Surrogate-model predictions

[ML-r²SCAN+rVV10] P63/mmc Zn(0001) on P3221 SiO2(10-10) (remark: this method failed a lab check: work of separation): work per unit area to separate the interface into two free surfaces = 1.61 J m-2
[ML-r²SCAN+rVV10] gadolinium scandate (001) [Pnma]/zinc fluoride (100) [P4_2/mnm]: work per unit area to separate the interface into two free surfaces = 2.3 J m-2
[ML-r²SCAN+rVV10] P42/mnm Ti2N(110) on R-3m B13C2(01-12): work per unit area to separate the interface into two free surfaces = 4.83 J m-2
[ML-r²SCAN+rVV10] lithium(110) [Im-3m]/nickel carbide (01-12) [R-3c]: work per unit area to separate the interface into two free surfaces = 2.66 J m-2
[ML-r²SCAN+rVV10] HfIr3(111) [Pm-3m]/palladium(100) [Fm-3m]: work per unit area to separate the interface into two free surfaces = 4.46 J m-2
[ML-r²SCAN+rVV10] CoSn(10-10) [P6/mmm]/titanium(0001) [P6_3/mmc]: work per unit area to separate the interface into two free surfaces = 4.19 J m-2
[ML-r²SCAN+rVV10] Ti2Se(010) [Pnnm]/osmium(10-11) [P6_3/mmc]: work per unit area to separate the interface into two free surfaces = 4.62 J m-2
[ML-r²SCAN+rVV10] Ti3AlC(110) [Pm-3m]/nickel monoaluminide (110) [Pm-3m]: work per unit area to separate the interface into two free surfaces = 3.98 J m-2
[ML-r²SCAN+rVV10] P63/mmc Cr2AlC(0001) on Pm-3m ThRh3(100): work per unit area to separate the interface into two free surfaces = 5.83 J m-2
[ML-r²SCAN+rVV10] Ta3Al2C(100) [P4_132]/PdGa(100) [P2_13]: work per unit area to separate the interface into two free surfaces = 3.49 J m-2
[ML-r²SCAN+rVV10] LiPb(11-20) [R-3m]/germanium telluride (11-20) [R3m] (remark: this method failed a lab check: work of separation): work per unit area to separate the interface into two free surfaces = 0.64 J m-2
[ML-r²SCAN+rVV10] aluminum diboride (10-11) [P6/mmm]/tantalum nitride (100) [Fm-3m]: work per unit area to separate the interface into two free surfaces = 2.33 J m-2